Learned estimates of DFT results for real and hypothetical materials:

HfVCr6O8 (Pc, monoclinic)
functional: ML-r²SCAN+U+rVV10
E_f: -2.1 eV per atom

non-crystalline Ge21P4Te75 (at.%)
functional: ML-r²SCAN+rVV10
remark: a learned potential made the glass
mass density: 5.4 g/cm3

Hf5Ga3 on BeTe(110)
functional: ML-r²SCAN with HSE06 band edges
remark: this method failed a lab check
ΦBn: 1.4 eV

non-crystalline SiO2–Nb2O5–La2O3 (85.1 mol% SiO2, 9.8 mol% Nb2O5, 5.2 mol% La2O3)
functional: ML-r²SCAN+rVV10
remark: a learned potential made the glass
per-atom formation energy: -3.0 eV per atom